Crystal & Theory & Remark & Mass density (ρ) [g cm⁻³] \\
\hline
amorphous Sn54Y25La13W8 oxynitride with 18% N & ML-r2SCAN+rVV10 & a learned potential made the glass & 6.30 \\
a-Fe$_{60}$P$_{40}$ & ML-DFT (r2SCAN) & a learned potential made the glass & 6.38 \\